Crystal	Theory	Remark	Result
film of TiY on a-Al2O3	ML-DFT-r2SCAN	a learned potential made the glass	rigid work of separation 3.85 J/m2
monolayer ZrNCl on IrO2(110)	ML-r²SCAN+rVV10 with HSE06 band edges	this method failed a lab check	n-type Schottky barrier 1.24 eV